- LaAs3S6 [P21/m]: ML-r²SCAN+rVV10 (remark: without LO-TO splitting) highest optical phonon frequency at Γ 379 cm⁻¹
- Zn2SeS [P3m1], Al on Zn's site, in the growth that favours it most: ML-r²SCAN with HSE06 band edges (remark: further charges may be stable) midgap formation energy -0.23 eV
- Mg4PdGa [F-43m]: ML-r2SCAN heat of formation -0.33 eV atom⁻¹
- amorphous SiO2/HfO2 interface modified by an oxide layer of 75 at.% Tc and 25 at.% Be on a cation basis: ML-r2SCAN (remark: a learned potential made the glass; this method failed a lab check; the HfO2 is largely crystalline) threshold voltage shift ΔV_th -0.149 V
- Zr2Sc36Co18GeTe4 [P3m1]: ML-r²SCAN+D4 incompressibility 81 GPa
- Sc2GeSe [R-3m], (10-14) surface: ML-r2SCAN adsorption energy E_ads of H at the r2SCAN level 0.03 eV
- VNi3Si [Cm]: ML-r2SCAN modulus of rigidity 80 GPa
- Ta2O5(111) covered by Re(0001): ML-r²SCAN+rVV10 (remark: this method failed a lab check) work of separation W_sep 1.50 J m⁻²